Estimates only: a machine-learned model predicted what each named method would give, and no value below is a calculation or measurement. Some random noise has been added.

According to estimated r2SCAN, the film-substrate work of separation (including relaxation, with the impurity remaining on the surface where it is more stable) for the Ag(001)/Ta-terminated Ta2AlC(0001) boundary decorated with 1.3e15 H atoms per square centimetre (remark: not checked against measurements) equals about 1.3 J/m2.
We report the estimated HSE06 pair binding energy (> 0 is attractive) for neutral defects for a Br atom occupying a Ge lattice site adjacent to a Sb atom occupying a Si lattice site (BrGe–SbSi) in zinc-blende Si0.5Ge0.5 (ordered mixed crystal) as 1.40 eV.
This section concerns an extra Pt atom between lattice sites held at the dopant-decorated vacancy N3V in diamond-cubic Ge (remark: all defects neutral), whose incremental interstitial binding energy in estimated HSE06 is about 1.3 eV.
Question: For a single O interstitial sitting between the In film and the SiGe(100) surface (remark: an idealized interface), what is the segregation energy per atom (most stable interface position minus a position inside the semiconductor) in estimated r2SCAN? Answer: -0.2 eV.
In this work, the segregation energy (minimum dopant energy over interface sites minus its energy within the semiconductor) for an interstitial vanadium atom at the interface between Pt (fcc) and Si(111) (remark: an idealized interface) at the estimated r2SCAN level is -2.2 eV.
